BaₓPb₁₋ₓSnO₃ (x = 0.5)/LaₓY₁₋ₓScO₃ (x = 0.5) heterojunction on Ba₀.₅Pb₀.₅SnO₃(001) | an ML model of a dielectric-dependent hybrid + spin-orbit coupling (remark: this method failed a lab check) | valence band step from La₀.₅Y₀.₅ScO₃ to Ba₀.₅Pb₀.₅SnO₃: -0.08 eV
β-AlₓIn₁₋ₓGaO₃ (x = 0.5)/β-AlInₓGa₁₋ₓO₃ (x = 0.25) heterojunction on β-AlGaO₃(2̄01) | an ML model of a dielectric-dependent hybrid + spin-orbit coupling (remark: this method failed a lab check) | valence band step from β-AlIn₀.₂₅Ga₀.₇₅O₃ to β-Al₀.₅In₀.₅GaO₃: 0.50 eV
LaScO₃/BaTiO₃ heterojunction on SrZrO₃(001) | an ML model of a dielectric-dependent hybrid + spin-orbit coupling (remark: this method failed a lab check) | valence band step from BaTiO₃ to LaScO₃: -0.40 eV
Ba0.5Sr0.5TiO3/AgTa0.25Nb0.75O3 on NaNbO3(001) | an ML model of a dielectric-dependent hybrid + spin-orbit coupling (remark: this method failed a lab check) | valence band step from AgTa₀.₂₅Nb₀.₇₅O₃ to Ba₀.₅Sr₀.₅TiO₃: -0.57 eV